At the ML-r2SCAN+U level, the (11-1) surface of NaGaSi2O6 [C2/c] (from the bulk band edges) shows an electron affinity of 2.7 eV. At the ML-HSE06 level, ordered Mg0.25Zn0.75Se(100) surface [No. 215] (from the bulk band edges) shows an electron affinity of 3.5 eV. At the ML-r2SCAN level, PbSc2S4(100) surface [No. 227] (from the bulk band edges) shows an electron affinity of 3.7 eV. According to ML-HSE06, FrLi2NO3(121) surface [No. 62] (from the bulk band edges) has an electron affinity of 0.7 eV. At the ML-r2SCAN+rVV10 level, K3BiSe3(110) surface [No. 198] (from the bulk band edges) shows an electron affinity of 2.3 eV. According to ML-HSE06, the (110) surface of Ca6GeO8 [Im-3m] (from the bulk band edges) has an electron affinity of 0.3 eV. At the ML-HSE06 level, the (10-10) surface of KGeF3 [R3m] (from the bulk band edges) shows an electron affinity of 1.1 eV. According to ML-HSE06, GeP(20-1) surface [No. 12] (from the bulk band edges) has an electron affinity of 4.0 eV.